Machine-learning estimates, not calculations

| Formula | System | Theory | Stabilization energy of the pair in C_O(+2) + Si_O(+2) → C_O–Si_O(+4) [eV] |
|---|---|---|---|
| θ-Al2O3 | C on O's site next to Si on O's site | ML-estimated HSE06 | 2.7 |